Compound & Symmetry & System & Theory & Remark & Result \\
\hline
V(110) on Ta2O5(110) (B-type pentoxide structure) & - & - & ML-r2SCAN+rVV10 with HSE06 band edges & - & electron Schottky barrier 0.59 eV \\
Al(111)/TiSi(110) (FeB type) & - & - & ML-r2SCAN+rVV10 & this method failed a lab check & interfacial work of separation 2.17 J m-2 \\
Zn0.6875Mg0.3125Se0.8125Te0.1875/In0.5625Al0.25Ga0.1875As on InP(001) & - & - & ML-HSE06 + spin-orbit coupling & this method failed a lab check & VBO (Zn$_{0.6875}$Mg$_{0.3125}$Se$_{0.8125}$Te$_{0.1875}$ relative to In$_{0.5625}$Al$_{0.25}$Ga$_{0.1875}$As) -0.70 eV \\
Y$_{12}$Co$_{35}$AlB$_{24}$ & Cmmm & - & ML-r2SCAN+rVV10 & - & E$_{form}$ -0.43 eV/atom \\
Hg$_{3}$(SiO$_{3}$)$_{2}$ & R-3c & - & ML-r2SCAN+rVV10 & - & hole effective mass m$_{p}$* 2.02 m₀ \\
Rh2MnGa & P4/mmm & - & ML-r2SCAN, quasi-harmonic to first order & - & r2SCAN-calculated average linear thermal expansivity at T = 300 K 10.3 ×10⁻⁶ K⁻¹ \\
BeIn$_{4}$Ga$_{2}$F$_{8}$ & I-4m2 & - & ML-r2SCAN+rVV10 & - & m$_{e}$* 0.45 m₀ \\
bilayer MoCoSeO6 & - & - & ML-r2SCAN+rVV10 & this method failed a lab check & work of adhesion 0.492 J m-2 \\
Mg2Ni4InAl3 & P-4m2 & - & ML-r²SCAN & - & predicted energy band gap 0.00 eV \\
AlAs & P63mc & interstitial H & ML-r2SCAN+rVV10 with HSE06 band edges & further charges may be stable & E(0/+1) - E$_{VBM}$ 0.88 eV \\
Sc$_{2}$(CO$_{3}$)$_{3}$ (scandium carbonate) & I2$_{1}$3 & - & ML-r²SCAN & - & hole effective mass m$_{p}$* 13.0 m₀ \\
Cs$_{2}$MgBr$_{3}$Cl & Immm & - & ML-r2SCAN+rVV10 & - & hole effective mass m$_{p}$* 2.51 m₀ \\